# A fitted model's guesses for possibly hypothetical materials (not simulated directly)

AgP4N7 [Pmn21, orthorhombic], oxygen atom occupying a nitrogen lattice site by ML-hybrid DFT (HSE06) (remark: further charges may be stable) -> charge-state transition level (0/+) referenced to the VBM 3.1 eV
BeK4P14 [P1, triclinic], antisite phosphorus on the potassium sublattice by ML-hybrid DFT (HSE06) (remark: further charges may be stable) -> charge-state transition level (0/+) referenced to the VBM 0.7 eV
Ba6SrZrB6O18 [R-3, rhombohedral], niobium atom occupying a zirconium lattice site by ML-r2SCAN with HSE06 band edges (remark: further charges may be stable) -> charge-state transition level (0/+) referenced to the VBM 3.3 eV
InAs [F-43m, cubic], selenium atom occupying an arsenic lattice site by ML-hybrid DFT (HSE06) (remark: further charges may be stable) -> charge-state transition level (0/+) referenced to the VBM 0.4 eV
Ta2SmLaO8 [P2, monoclinic], hydrogen interstitial by ML-DD-RSH-CAM (remark: further charges may be stable; 4f levels left out) -> charge-state transition level (0/+) referenced to the VBM 5.1 eV
Au2BaGeS4 [Pban, orthorhombic], aluminum atom occupying a barium lattice site by ML-r2SCAN with HSE06 band edges (remark: further charges may be stable) -> charge-state transition level (0/+) referenced to the VBM 1.1 eV
Bi2SeO6 [P21/c, monoclinic], selenium self-interstitial by ML-r2SCAN with HSE06 band edges (remark: further charges may be stable) -> charge-state transition level (0/+) referenced to the VBM 2.5 eV
SnMgNa2S4 [P2/m, monoclinic], sodium self-interstitial by ML-hybrid DFT (HSE06) (remark: further charges may be stable) -> charge-state transition level (0/+) referenced to the VBM 1.9 eV
Ba2Al2Se5 [I-42m], Se on Al's site by ML-r2SCAN with HSE06 band edges (remark: further charges may be stable) -> charge-state transition level (0/+) referenced to the VBM 0.9 eV
GaAgO2 [R-3m, rhombohedral], carbon atom occupying an oxygen lattice site by ML-r2SCAN with HSE06 band edges (remark: further charges may be stable) -> charge-state transition level (0/+) referenced to the VBM 0.7 eV
SrAl2O4 [P21/m], interstitial O by ML-hybrid DFT (HSE06) (remark: further charges may be stable) -> charge-state transition level (0/+) referenced to the VBM 0.7 eV
ZnNa2SiSe4 [P2/c, monoclinic], silicon vacancy by ML-hybrid DFT (HSE06) (remark: further charges may be stable) -> charge-state transition level (0/+) referenced to the VBM 0.9 eV
SnPtCa2O6 [P21/c, monoclinic], tantalum atom occupying a tin lattice site by ML-hybrid DFT (HSE06) (remark: further charges may be stable) -> charge-state transition level (0/+) referenced to the VBM 2.3 eV
BS [R-3m, rhombohedral], fluorine atom occupying a sulfur lattice site by ML-hybrid DFT (HSE06) (remark: further charges may be stable) -> charge-state transition level (0/+) referenced to the VBM 1.0 eV
RaRbAs [P63/mmc, hexagonal], radium self-interstitial by ML-r2SCAN+rVV10 with HSE06 band edges (remark: further charges may be stable) -> charge-state transition level (0/+) referenced to the VBM 0.9 eV
MgSnSb2 [I-42d], Sb vacancy by ML-hybrid DFT (HSE06) (remark: further charges may be stable) -> charge-state transition level (0/+) referenced to the VBM 0.2 eV
Cs10Si4Te3 [R3m, rhombohedral], lanthanum atom occupying a tellurium lattice site by ML-DD-RSH-CAM (remark: further charges may be stable) -> charge-state transition level (0/+) referenced to the VBM 1.5 eV
MgCd2S3 [Imm2], In on Cd's site by ML-hybrid DFT (HSE06) (remark: further charges may be stable) -> charge-state transition level (0/+) referenced to the VBM 2.8 eV
InAlS3 [Cc], Br on S's site by ML-r2SCAN+rVV10 with HSE06 band edges (remark: further charges may be stable) -> charge-state transition level (0/+) referenced to the VBM 2.4 eV
Bi2Se3 [Pnma, orthorhombic], zirconium atom occupying a bismuth lattice site by ML-r2SCAN+rVV10 with HSE06 band edges (remark: further charges may be stable) -> charge-state transition level (0/+) referenced to the VBM 1.5 eV
InBiTeS2 [P21/m, monoclinic], nitrogen atom occupying a sulfur lattice site by ML-r2SCAN+rVV10 with HSE06 band edges (remark: further charges may be stable) -> charge-state transition level (0/+) referenced to the VBM 0.2 eV
Cd7Mg24SrSe32 [P6322, hexagonal], antisite selenium on the cadmium sublattice by ML-r2SCAN with HSE06 band edges (remark: further charges may be stable) -> charge-state transition level (0/+) referenced to the VBM 0.7 eV
Mg2HgS3 [Fdd2], Al on Mg's site by ML-hybrid DFT (HSE06) (remark: further charges may be stable) -> charge-state transition level (0/+) referenced to the VBM 2.7 eV
CuYOS [P21/c, monoclinic], antisite yttrium on the copper sublattice by ML-r2SCAN with HSE06 band edges (remark: further charges may be stable) -> charge-state transition level (0/+) referenced to the VBM 1.9 eV